Estimates for ideal, clean interfaces

{"formula": "Pt2Si(101) [I4/mmm] with a ZrW2(111) [Fd-3m] overlayer", "xc": "ML-predicted r2SCAN+rVV10", "separation work [J/m2]": 4.16}
{"formula": "Im-3m V(100) on P6/mmm LaGa2(10-12)", "xc": "ML-predicted r2SCAN+rVV10", "separation work [J/m2]": 3.5}